# A fitted model's guesses for possibly hypothetical materials

According to ML-HSE06, Sr<sub>3</sub>BSbO<sub>7</sub> (Pnma) has an index of refraction of 1.77.